Machine-learning estimates, not calculations

## bixbyite diindium trioxide, boron-nitrogen pair (B_In–N_i)
ML-predicted HSE06 results
association energy (isolated defects minus complex) for (B_In–N_i)⁺³ formed from B_In⁺¹ + N_i⁺²: 1.64 eV

## germanium, phosphorus-tellurium pair (P_Ge–Te_Ge)
ML-predicted HSE06 results
remark: shallow levels aren't counted
transition level ε(+2/+1) measured from the VBM: 0.15 eV

## monoclinic ZrO2 in P21/c, Al on Zr's site next to P on Zr's site
ML-estimated HSE06 results
association energy (isolated defects minus complex) for neutral defects: 4.18 eV

## wurtzite beryllium monoxide, diffusion of interstitial molybdenum, q=+1
ML-estimated r2SCAN results
migration barrier: 2.04 eV

## 4H-carborundum, diffusion of interstitial cobalt, q=+1
surrogate r2SCAN results
migration barrier: 2.21 eV

## corundum aluminum(III) oxide, diffusion of interstitial chromium, q=+1
surrogate r2SCAN results
migration barrier: 3.17 eV

## indium monophosphide, aluminum-chromium pair (Al_In–Cr_i)
ML-estimated HSE06 results
remark: shallow levels aren't counted
transition level ε(+2/+1) measured from the VBM: 0.42 eV

## gallium mononitride, potassium-phosphorus pair (K_Ga–P_N)
ML-HSE06 results
association energy (isolated defects minus complex) for (K_Ga–P_N)⁻¹ formed from K_Ga⁻¹ + P_N⁰: 0.36 eV

## gallium(III) antimonide, diffusion of the Ge_Ga-v_Ga complex, q=0
ML-predicted HSE06 results
migration barrier: 1.76 eV

## aluminium nitride, phosphorus-vacancy pair (P_N–v_Al)
ML-HSE06 results
association energy (isolated defects minus complex) for neutral defects: 3.4 eV

## InGaZnO4 in P2/m, B on In's site next to Sc on In's site, an ordered alloy
estimated HSE06 results
remark: shallow levels aren't counted
transition level ε(+1/0) measured from the VBM: 0.44 eV

## anatase TiO2 in I41/amd, Be on Ti's site next to Ca on Ti's site
estimated HSE06 results
association energy (isolated defects minus complex) for (Be_Ti–Ca_Ti)⁻⁴ formed from Be_Ti⁻² + Ca_Ti⁻²: -0.12 eV